1. B4 C1 N3 Rb1 (space group P21): ML-r²SCAN, quasi-harmonic to first order mean linear thermal expansion coefficient at 300 K from r2SCAN 6.5 ppm/K
2. B2 Ga1 Ge2 In1 Lu2 O13 (space group R-3): ML-r²SCAN, quasi-harmonic to first order mean linear thermal expansion coefficient at 300 K from r2SCAN 5.2 ppm/K
3. Si2 Te3 (space group I222): ML-r²SCAN+rVV10, quasi-harmonic to first order mean linear thermal expansion coefficient at 300 K from r2SCAN 16.5 ppm/K
4. intermetallic Pt3Zn5 (space group Cmmm): ML-r²SCAN, quasi-harmonic to first order mean linear thermal expansion coefficient at 300 K from r2SCAN 13.3 ppm/K